crystal; symmetry; system; functional; ionization potential [eV]
Ca4V2O9; P21/m; (201) surface, from the bulk band edges; ML-hybrid DFT (HSE06); 7.13
La4CoOS6; C2/m; (111) surface, from the bulk band edges; ML-DFT (r2SCAN); 5.26
AgGa3Si2Se2; P-4m2; (114) surface, from the bulk band edges; ML-DFT (r2SCAN); 5.02
Ga4AgB2O10; I-42d; (001) surface, from the bulk band edges; ML-hybrid DFT (HSE06); 7.85
(010) BaAl₂Te₄ surface; Cccm; from the bulk band edges; ML-hybrid DFT (HSE06); 4.21
(011) HgScInS₄ surface; Imma; from the bulk band edges; ML-hybrid DFT (HSE06); 5.86
(112̄3) SrPdTeO₆ surface; P312; from the bulk band edges; ML-hybrid DFT (HSE06); 7.86
Ca2SnGe10Se12S2; P-4m2; (112) surface, from the bulk band edges; ML-hybrid DFT (HSE06); 5.12